TiLi2NaF8 (P2/m) / ML-r2SCAN meta-GGA / m_h*: 11.1 m_e
cubic CdSe(100) covered by trigonal Ti3O(0001) / ML-r2SCAN+rVV10 with HSE06 band edges (remark: this method failed a lab check) / n-type Schottky barrier: -0.02 eV
AlAs/InxGa1−xSb (x = 0.0625) heterostructure (substrate: In0.625Ga0.375P(001)) / ML-HSE06 with spin–orbit coupling (remark: this method failed a lab check) / valence band offset (AlAs relative to In0.0625Ga0.9375Sb): -1.65 eV
A15 Cr, Bi at infinite dilution / ML-r2SCAN meta-GGA / heat of solution with respect to the pure elemental solute: 3.46 eV